Estimates from a network trained on simulations for known or invented materials

At the ML-RPBE level, the (010) surface plane of Ti₂OC (Cmcm) shows an adsorption energy of O by RPBE of -0.31 eV.